About these data: all values are estimated by a machine-learned model of the named method and are neither calculated nor measured. Some random noise has been added.

For Ni (111) bonded to ilmenite-structured ZnTiO3 (0001) with 4.5 atoms/nm² of Cr in between (remark: not checked against measurements), surrogate DFT-r2SCAN gives the impurity-modified work of separation as about 2.25 J m⁻².
For bixbyite-structured Sc2O3 (110) covered first with 5.1 Si atoms per square nanometre and then with Sb (0001) (remark: not checked against measurements), the surrogate DFT-r2SCAN work of separation after relaxation is 0.3 J m⁻².
According to surrogate DFT-r2SCAN, the relaxed work of adhesion for the CuZn (110)-on-Zr-terminated 211 MAX-structured Zr2SnC (0001) interface carrying O at a coverage of 0.69 ML (remark: not checked against measurements) equals 0.3 J m⁻².
Density functional theory with surrogate DFT-r2SCAN puts the relaxed separation work for rock salt-structured NaCl (110) coated with Au (001), with 0.38 ML of Cl at the boundary (remark: not checked against measurements) at about 0.1 J m⁻².
